# Neural-network predictions for known or invented materials

Calculations on orthorhombic Ba$_{2}$AlInTe$_{5}$ [Cmc2$_{1}$, #36] with ML-r2SCAN+rVV10 shifted to the HSE06 gap yield a direct absorption onset at α = 10 μm⁻¹ of 2.3 eV. With ML-r2SCAN shifted to the HSE06 gap, we obtain for rhombohedral Na$_{4}$Ti$_{2}$B$_{6}$P$_{5}$ [R$\bar{3}$, #148] a direct absorption onset at α = 10 μm⁻¹ of 1.4 eV. With ML-r2SCAN shifted to the HSE06 gap, we obtain for monoclinic RbSmGaH$_{7}$ [P2$_{1}$/c, #14] a direct absorption onset at α = 10 μm⁻¹ of 4.6 eV. Calculations on orthorhombic Ba$_{3}$SiS$_{5}$ [Pnma, #62] with ML-r2SCAN shifted to the HSE06 gap yield a direct absorption onset at α = 10 μm⁻¹ of 4.6 eV. Calculations on monoclinic Tl$_{2}$NpS$_{3}$ [P2$_{1}$/m, #11] with ML-r2SCAN+rVV10 shifted to the HSE06 gap yield a direct absorption onset at α = 10 μm⁻¹ of 2.5 eV. With ML-r2SCAN shifted to the HSE06 gap, we obtain for orthorhombic K$_{2}$UO$_{4}$ [Pccn, #56] a direct absorption onset at α = 10 μm⁻¹ of 4.7 eV. Calculations on RbK2CaF8 [P2/m] with ML-r2SCAN shifted to the HSE06 gap yield a direct absorption onset at α = 10 μm⁻¹ of 4.2 eV. Calculations on trigonal Rb$_{2}$KFeH$_{6}$ [P$\bar{3}$m1, #164] with ML-r2SCAN shifted to the HSE06 gap yield a direct absorption onset at α = 10 μm⁻¹ of 5.9 eV. Calculations on orthorhombic Li$_{3}$RhH$_{6}$ [Pnma, #62] with ML-r2SCAN shifted to the HSE06 gap yield a direct absorption onset at α = 10 μm⁻¹ of 4.8 eV. With ML-r2SCAN+rVV10 shifted to the HSE06 gap, we obtain for monoclinic CsKCdBr$_{4}$ [P2$_{1}$/m, #11] a direct absorption onset at α = 10 μm⁻¹ of 5.2 eV. Calculations on Li2BaNp2O7 [I4/mmm] with ML-r2SCAN shifted to the HSE06 gap yield a direct absorption onset at α = 10 μm⁻¹ of 4.1 eV. Calculations on triclinic C$_{14}$H$_{32}$CdN$_{10}$O$_{16}$ [P$\bar{1}$, #2] with ML-r2SCAN+rVV10 shifted to the HSE06 gap yield a direct absorption onset at α = 10 μm⁻¹ of 4.6 eV.